Properties predicted by machine learning for known or invented materials

crystal  space group  theory  remark  result
(11-20) Li3BN2 surface  P63/m, hexagonal  ML-r2SCAN+rVV10  -  valence band maximum below the vacuum level 3.41 eV
LiSbS2  Pnma, orthorhombic  ML-r2SCAN  -  hole effective mass 1.15 m0
a-Hf36.2B4.9O17.1N41.8  -  ML-r2SCAN+rVV10  a learned potential made the glass  elastic modulus 166 GPa
rhombohedral TlBiTe2 (10-14)/cubic LaPd3 (100)  -  ML-r2SCAN+rVV10  this method failed a lab check  work of separation 2.04 J m⁻²